Properties predicted by machine learning for possibly hypothetical materials:

crystal, symmetry, case, theory, remark, result
orthorhombic Ca2SnO4 (010) deposited on cubic BaF2 (111), -, -, ML-r²SCAN+rVV10, this method failed a lab check, work of separation 0.95 J/m²
Ga2SeS2, "I4_1md, No. 109", "(1 0 0) surface plane, from the bulk band edges", ML-hybrid DFT (HSE06), -, ionization energy 6.44 eV
a-P0.42Ga0.31Zn0.2Ge0.07O1.86, -, -, ML-DFT (r2SCAN), a learned potential made the glass, static dielectric constant 7.10
LaAlN2, Pna21, Mg on La's site, ML-hybrid DFT (HSE06), further charges may be stable, transition level above valence band (0/-1) 0.33 eV